Estimates, from a fitted model

# ML-estimated highest phonon frequency [meV]; ML-estimated thermal conductivity [W/(cm K)]
Eu3 Li2 P5 S15 | 73.8 0.0122
F12 In3 Mn1 Na1 | 72.3 0.0197
Mn6Si6Se3N10 | 112 0.086
Gd2 Mg1 Mn1 O6 | 84.2 0.0275
BaSr(WO4)2 | 115 0.0263
Ag3 P1 S3 | 62.0 0.00370
Ca2 Fe1 O5 Sc1 | 89.8 0.058
CsF2 | 58.5 0.0094